{"compound": "monoclinic CaYFeMoS6", "space_group": "Pc", "method": "ML-r2SCAN+U shifted to the HSE06 gap", "ideal solar cell efficiency η (thickness L = 0.5 μm, direct absorption) [%]": 29.0}
{"compound": "monoclinic BaAl2H8 (barium tetrahydroaluminate)", "space_group": "C2/m", "method": "ML-r2SCAN shifted to the HSE06 gap", "ideal solar cell efficiency η (thickness L = 0.5 μm, direct absorption) [%]": 0.0}
{"compound": "KRuH2Cl8", "space_group": "C2/m", "method": "ML-r2SCAN+rVV10 shifted to the HSE06 gap", "ideal solar cell efficiency η (thickness L = 0.5 μm, direct absorption) [%]": 25.5}
{"compound": "orthorhombic SrSnSeO", "space_group": "Pmm2", "method": "ML-r2SCAN+rVV10 shifted to the HSE06 gap", "ideal solar cell efficiency η (thickness L = 0.5 μm, direct absorption) [%]": 22.1}
{"compound": "cubic Rb4Pa3UO12", "space_group": "Im-3m", "method": "ML-r2SCAN shifted to the HSE06 gap", "ideal solar cell efficiency η (thickness L = 0.5 μm, direct absorption) [%]": 0.0}
{"compound": "orthorhombic C7H12O4", "space_group": "Fdd2", "method": "ML-r2SCAN+rVV10 shifted to the HSE06 gap", "ideal solar cell efficiency η (thickness L = 0.5 μm, direct absorption) [%]": 0.0}
{"compound": "monoclinic C10H12BrNO2", "space_group": "P2_1", "method": "ML-r2SCAN+rVV10 shifted to the HSE06 gap", "ideal solar cell efficiency η (thickness L = 0.5 μm, direct absorption) [%]": 0.0}
{"compound": "BiTaO4", "space_group": "P-1", "method": "ML-r2SCAN shifted to the HSE06 gap", "ideal solar cell efficiency η (thickness L = 0.5 μm, direct absorption) [%]": 0.0}
{"compound": "cubic Ba2ClF3", "space_group": "P2_13", "method": "ML-r2SCAN shifted to the HSE06 gap", "ideal solar cell efficiency η (thickness L = 0.5 μm, direct absorption) [%]": 0.0}
{"compound": "hexagonal YUBr6", "space_group": "P-6", "method": "ML-r2SCAN+U shifted to the HSE06 gap", "ideal solar cell efficiency η (thickness L = 0.5 μm, direct absorption) [%]": 6.1}
{"compound": "orthorhombic SrCl2 (strontium dichloride)", "space_group": "Pnma", "method": "ML-r2SCAN shifted to the HSE06 gap+SOC", "ideal solar cell efficiency η (thickness L = 0.5 μm, direct absorption) [%]": 0.0}
{"compound": "Fr4I3Cl", "space_group": "Cmmm", "method": "ML-r2SCAN+rVV10 shifted to the HSE06 gap", "ideal solar cell efficiency η (thickness L = 0.5 μm, direct absorption) [%]": 0.0}
{"compound": "C8H14AgCl2N6O4", "space_group": "P-1", "method": "ML-r2SCAN+rVV10 shifted to the HSE06 gap", "ideal solar cell efficiency η (thickness L = 0.5 μm, direct absorption) [%]": 0.5}
{"compound": "Ba2PoF2", "space_group": "I4/mmm", "method": "ML-r2SCAN+rVV10 shifted to the HSE06 gap", "ideal solar cell efficiency η (thickness L = 0.5 μm, direct absorption) [%]": 6.0}
{"compound": "monoclinic C6H12CaFeO12", "space_group": "C2/c", "method": "ML-r2SCAN+U+rVV10 shifted to the HSE06 gap", "ideal solar cell efficiency η (thickness L = 0.5 μm, direct absorption) [%]": 0.2}
{"compound": "trigonal Ag6Br5F", "space_group": "P3m1", "method": "ML-r2SCAN+rVV10 shifted to the HSE06 gap", "ideal solar cell efficiency η (thickness L = 0.5 μm, direct absorption) [%]": 16.8}
{"compound": "orthorhombic RbMgPO4 (magnesium rubidium phosphate)", "space_group": "Pnma", "method": "ML-r2SCAN shifted to the HSE06 gap", "ideal solar cell efficiency η (thickness L = 0.5 μm, direct absorption) [%]": 0.0}
{"compound": "trigonal BeZn2As2", "space_group": "P-3m1", "method": "ML-r2SCAN shifted to the HSE06 gap", "ideal solar cell efficiency η (thickness L = 0.5 μm, direct absorption) [%]": 6.3}
{"compound": "double perovskite NaBa2ReO6", "method": "ML-r2SCAN shifted to the HSE06 gap", "ideal solar cell efficiency η (thickness L = 0.5 μm, direct absorption) [%]": 0.6}
{"compound": "K2Ba3NbAlBr16", "space_group": "P4/mmm", "method": "ML-r2SCAN+rVV10 shifted to the HSE06 gap", "ideal solar cell efficiency η (thickness L = 0.5 μm, direct absorption) [%]": 19.8}
{"compound": "monoclinic La2Zr3InSb3O15", "space_group": "P2_1/c", "method": "ML-r2SCAN+rVV10 shifted to the HSE06 gap", "ideal solar cell efficiency η (thickness L = 0.5 μm, direct absorption) [%]": 0.3}
{"compound": "trigonal Ca2RhCuH6", "space_group": "P-3m1", "method": "ML-r2SCAN shifted to the HSE06 gap", "ideal solar cell efficiency η (thickness L = 0.5 μm, direct absorption) [%]": 16.9}
{"compound": "rhombohedral C12H24INaO6", "space_group": "R-3", "method": "ML-r2SCAN+rVV10 shifted to the HSE06 gap", "ideal solar cell efficiency η (thickness L = 0.5 μm, direct absorption) [%]": 0.0}
{"compound": "monoclinic Fr2RbPaSeO2F7", "space_group": "Cc", "method": "ML-r2SCAN shifted to the HSE06 gap", "ideal solar cell efficiency η (thickness L = 0.5 μm, direct absorption) [%]": 0.2}
{"compound": "monoclinic BiS2 (bismuth disulfide)", "space_group": "C2/m", "method": "ML-r2SCAN shifted to the HSE06 gap+SOC", "ideal solar cell efficiency η (thickness L = 0.5 μm, direct absorption) [%]": 27.1}
{"compound": "orthorhombic C2H6ClN5", "space_group": "P2_12_12_1", "method": "ML-r2SCAN+rVV10 shifted to the HSE06 gap", "ideal solar cell efficiency η (thickness L = 0.5 μm, direct absorption) [%]": 0.0}
{"compound": "rhombohedral NiMoSe2S2", "space_group": "R3", "method": "ML-r2SCAN+U shifted to the HSE06 gap", "ideal solar cell efficiency η (thickness L = 0.5 μm, direct absorption) [%]": 23.5}
{"compound": "monoclinic MgAgScS3", "space_group": "P2_1/m", "method": "ML-r2SCAN shifted to the HSE06 gap", "ideal solar cell efficiency η (thickness L = 0.5 μm, direct absorption) [%]": 8.7}
{"compound": "monoclinic Ca4PI5", "space_group": "C2/m", "method": "ML-r2SCAN+rVV10 shifted to the HSE06 gap", "ideal solar cell efficiency η (thickness L = 0.5 μm, direct absorption) [%]": 3.5}
{"compound": "tetragonal BaAg2TeS", "space_group": "I4cm", "method": "ML-r2SCAN+rVV10 shifted to the HSE06 gap", "ideal solar cell efficiency η (thickness L = 0.5 μm, direct absorption) [%]": 26.3}
{"compound": "rhombohedral K2Cu3O2I", "space_group": "R-3m", "method": "ML-r2SCAN shifted to the HSE06 gap", "ideal solar cell efficiency η (thickness L = 0.5 μm, direct absorption) [%]": 4.8}
{"compound": "trigonal Cs3GdV2O8", "space_group": "P-3m1", "method": "ML-r2SCAN shifted to the HSE06 gap", "ideal solar cell efficiency η (thickness L = 0.5 μm, direct absorption) [%]": 0.0}